compound  symmetry  functional  result
Sm2MnTiO6  P21/c  ML-r²SCAN+U  E(next same-spin CB) − E(lowest CB) 0.01 eV
CaLuAgO3  C2/m  ML-r²SCAN  predicted aV (lowest direct gap) -1.14 eV
SiCuScSe3  Cmcm  ML-r²SCAN  valence-band density-of-states effective mass 1.23 m₀
Hf6TiSb5AsSe2  Imm2  ML-r²SCAN  elastic constant C66 79.3 GPa
Ti4WNi3  P4/mmm  ML-r²SCAN  R at λ = 450 nm 49.8 %
Lu3GaO6  R-3  ML-r²SCAN shifted to the HSE06 gap  static refractive index n(0) 1.92
IrI3Cl  Pc  ML-r²SCAN+rVV10  E(next same-spin CB) − E(lowest CB) 0.05 eV
C15H10ClFO2S  P-1  ML-r²SCAN+rVV10 shifted to the HSE06 gap  predicted energy difference ΔE (absorption onset minus band gap) 0.047 eV
Ba3NiTe2O9  P63/mmc  ML-r²SCAN+U  E(next same-spin CB) − E(lowest CB) 0.13 eV
ordered CaTe0.25Se0.75(11-23) surface  R-3m  ML-r²SCAN+rVV10  predicted energy gap at the surface 1.78 eV
CoSi2P4  P-6  ML-r²SCAN  mean atomic volume 16.9 Å³ per atom
Mn8PdGe15O40  P-1  ML-r²SCAN+U  maximum local magnetic moment 4.2 μ_B